Approximate values: calculated results with some random noise added.

This section concerns a defect pair of a tin atom occupying a hafnium lattice site and a sulfur atom occupying an oxygen lattice site (Sn_Hf–S_O) in monoclinic HfO2 (P2_1/c) (remark: the host may rearrange around S_O–Sn_Hf(+6); S_O–Sn_Hf(+6) may not be converged; a level of S_O–Sn_Hf may be missing), whose metastable transition level ε(6+/5+) measured from the VBM in approximate DFT-r2SCAN is 0.18 eV.
As for WTeS/PtSeS bilayer, the E_c(WTeS) - E_c(PtSeS) with approximate r2SCAN+rVV10 with HSE06 band edges comes out at 0.16 eV.
With approximate DFT-HSE06, the transition level ε(+/0) measured from the VBM for a defect pair of a hydrogen interstitial defect and a carbon antisite on the silicon site (H_i–C_Si) in 4H-SiC is 1.0 eV.
In this work, the association energy (energy released on pairing) for E_F at the CBM for Ti on Al's site next to interstitial H in wurtzite AlN (P63mc) at the approximate DFT-HSE06 level is 0.1 eV.
Turning to the Si0.5Ge0.5/Si(110) heterojunction with Sn on an interfacial Ge or Si site (1.19×10¹⁴ per cm²) (remark: the alloy is an ordered stand-in), the approximate DFT-r2SCAN band line-up shift (Si0.5Ge0.5 minus Si) amounts to about -0.02 eV.
For the amorphous Ti0.50(Si,Ge)0.50 contact to Si0.5Ge0.5 with Ge replaced by S at film site 3 (neighbouring atoms 4 Ti and 3 Si, wide sample 3), the segregation energy ΔE_seg vs. bulk at the approximate r2SCAN (Ansatz, unrelaxed) level of theory is -1.56 eV.
In approximate DFT-HSE06, the metastable transition level ε(4+/3+) measured down from the CBM associated with a defect pair of a nitrogen atom occupying an oxygen lattice site and a fluorine atom occupying an oxygen lattice site (N_O–F_O) in cubic Sc2O3 is about 4.73 eV.
Approximate HSE06 + SOC puts the segregation energy ΔE_seg vs. bulk for an amorphous Hf0.50Si0.50 contact on Si (sample 2) with Sb at void site 1 of the film, next to 5 Hf and 5 Si atoms at 0.3 eV.
When Sb in place of Ge or Si at the interface of Si0.5Ge0.5 on Si(001) (1.69×10¹⁴ per cm²) (remark: the alloy is an ordered stand-in) is treated with approximate DFT-r2SCAN, the relative energy (Si site in bulk-like Si0.5Ge0.5 vs. main interface site) is about 0.0 eV.
Going by approximate DFT-HSE06, the E_seg (from bulk Ge) for In_Ge at the GaAs/Ge(001) heterointerface (1.55×10¹⁴ per cm²) should be -0.78 eV.
Note on GeSe(100) with a ZnTiO3(0001) overlayer: E_v(ZnTiO3) - E_v(GeSe) with approximate r2SCAN+rVV10 with HSE06 band edges is about -2.0 eV.
What does approximate DFT-HSE06 give for the E_m in the (0 0 1) plane of Ti migration by the vacancy mechanism in ZnO (P63mc, wurtzite, on Zn's site, paired with a vacancy of Zn, charge 0)? 2.00 eV.
For the B-on-Ga or B-on-In substitutional defect at the interface of In0.5Ga0.5P on (001) GaAs (1.56×10¹⁴ per cm²), we find the approximate DFT-r2SCAN segregation energy E_seg from the GaAs interior to be -0.10 eV.
In the approximate DFT-HSE06 description of the Si0.5Ge0.5/Si(001) heterojunction with Be on an interfacial Ge or Si site (1.69×10¹⁴ per cm²) (remark: the alloy is an ordered stand-in), the E_rel (Ge site, Si0.5Ge0.5 atomic layer 2, main interface site = 0) is 0.09 eV.
The approximate DFT-HSE06 value of the metastable transition level ε(2+/+) measured down from the CBM for a defect pair of a hydrogen interstitial defect and a rhenium atom occupying a molybdenum lattice site (H_i–Re_Mo) in 2H-MoS2 (P6_3/mmc) is 1.4 eV.
